Surrogate-model predictions

Formula	Functional	Interfacial work of separation [J/m2]
GeTe (110) [Fm3̄m]/AgAlS₂ (101) [I4̄2d]	ML-r2SCAN+rVV10	0.66